Estimated by a model fitted to DFT

When a Pt3Te4(0001) (R-3m)/BeS(111)A (F-43m) junction is calculated with ML-predicted r2SCAN+rVV10 (remark: this method failed a lab check: work of separation), the work of separation is 0.38 J/m².
We ran ML-predicted r2SCAN+rVV10 on an AlInAs2(112) (P-4m2) [zincblende (110)]/SrSnO3(001) (Pnma) junction and found that its work of separation is 1.66 J/m².
We ran ML-predicted r2SCAN+rVV10 on a Nb3B4(001) (Immm)/TmIn3(110) (Pm-3m) junction and found that its work of separation is 3.12 J/m².
When a ScGe(111) (Cmcm)/Na(110) (Im-3m) junction is calculated with ML-predicted r2SCAN+rVV10, the work of separation is 0.86 J/m².
We ran ML-predicted r2SCAN+rVV10 on a MgB2(10-10) (P6/mmm)/NdPdBi(110) (F-43m) junction (remark: this method failed a lab check: work of separation) and found that its work of separation is 2.51 J/m².
We ran ML-predicted r2SCAN+rVV10 on a Pd7Se2(10-1) (P2_1/c)/CaMoO4(001) (I4_1/a) junction (remark: this method failed a lab check: work of separation) and found that its work of separation is 0.73 J/m².
We ran ML-predicted r2SCAN+rVV10 on a KPrS2(0001) (R-3m)/BaTiO3(110) (P4mm) junction and found that its work of separation is 0.41 J/m².
When a HoMg(100) (Pm-3m)/TiB(001) (Pnma) junction is calculated with ML-predicted r2SCAN+rVV10, the work of separation is 3.39 J/m².
When an AlTi4N3(0001) (P6_3/mmc)/ThGe(100) (Fm-3m) junction is calculated with ML-predicted r2SCAN+rVV10, the work of separation is 3.07 J/m².
We ran ML-predicted r2SCAN+rVV10 on P42/mnm TaO2(100) on P6/mmm MgB2(10-10) and found that its work of separation is 2.06 J/m².
We ran ML-predicted r2SCAN+rVV10 on a NaCl(110) (Fm-3m)/InSb(110) (F-43m) junction and found that its work of separation is 0.22 J/m².
We ran ML-predicted r2SCAN+rVV10 on P63/mmc MnBi(10-10) on Pnma Ru2Si(010) and found that its work of separation is 2.28 J/m².
When a CoPt(101) (P4/mmm)/Th2N2Te(101) (I4/mmm) junction is calculated with ML-predicted r2SCAN+rVV10 (remark: this method failed a lab check: work of separation), the work of separation is 1.23 J/m².
We ran ML-predicted r2SCAN+rVV10 on P4/mbm Mo3B2(100) on Pm-3m HfRu(110) and found that its work of separation is 4.8 J/m².
We ran ML-predicted r2SCAN+rVV10 on a LuRh2(110) (Fd-3m)/InGaSb2(100) (P-4m2) [zincblende (110)] junction (remark: this method failed a lab check: work of separation) and found that its work of separation is 2.65 J/m².
When Fm-3m TbAs(100) on Fm-3m Co2MnSi(110) is calculated with ML-predicted r2SCAN+rVV10, the work of separation is 2.06 J/m².